Surrogate-model predictions

Crystal; Theory; Remark; Result
P4/mbm Mo3B2 (110)/P-3m1 TiSe2 (0001) stack; ML-r²SCAN+rVV10; -; work of separation per unit area 2.36 J/m2
Cmcm MgTi2O5 (001)/P4/nmm CaHCl (001) stack; ML-r²SCAN+rVV10; -; work of separation per unit area 0.28 J/m2
P-3m1 Ag2F (10-10)/Pa-3 RuSe2 (100) stack; ML-r²SCAN+rVV10; this method failed a lab check: work of separation; work of separation per unit area 1.09 J/m2
Pm-3m NdCd (110)/R-3m TlBiTe2 (10-14) stack; ML-r²SCAN+rVV10; this method failed a lab check: work of separation; work of separation per unit area 1.51 J/m2
Pm-3m ScF3(110) on Pm-3m PbTiO3(100); ML-r²SCAN+rVV10; -; work of separation per unit area 1.16 J/m2
CuPd (110) bonded to Pd2Si (0001); ML-r²SCAN+rVV10; this method has passed no lab check, and failed one on pairs that react; interface separation energy 3.08 J/m2
Fm-3m ThP (100)/P-3m1 La2O2S (0001) stack; ML-r²SCAN+rVV10; this method failed a lab check: work of separation; work of separation per unit area 1.11 J/m2
Fm-3m InTe (100)/Pca21 PtGeSe (010) stack; ML-r²SCAN+rVV10; this method failed a lab check: work of separation; work of separation per unit area 0.74 J/m2
Pnma NiSi (001)/P4/nmm CuMnAs (001) stack; ML-r²SCAN+rVV10; -; work of separation per unit area 3.14 J/m2
Pm-3m FeCo (110)/R-3m HgIn (11-20) stack; ML-r²SCAN+rVV10; -; work of separation per unit area 2.31 J/m2
Pm-3m CsHgF3 (100)/P63mc CdSe (11-20) stack; ML-r²SCAN+rVV10; -; work of separation per unit area 0.97 J/m2
La(111) on MoC(10−11) (tungsten carbide structure); ML-r²SCAN+rVV10; this method has passed no lab check, and failed one on pairs that react; interface separation energy 3.03 J/m2
Cu (111) bonded to SrMoO3 (110); ML-r²SCAN+rVV10; this method has passed no lab check, and failed one on pairs that react; interface separation energy 1.4 J/m2
Y (0001) bonded to BaO-terminated BaZrO3 (001); ML-r²SCAN+rVV10; this method failed a lab check: a work of adhesion's change between two substrates; interface separation energy 1.3 J/m2
P21/c Co2Al9 (101)/R-3m PtCoO2 (01-12) stack; ML-r²SCAN+rVV10; -; work of separation per unit area 2.86 J/m2
Pm-3m PrCd(110) on Fm-3m HfC(100); ML-r²SCAN+rVV10; -; work of separation per unit area 2.03 J/m2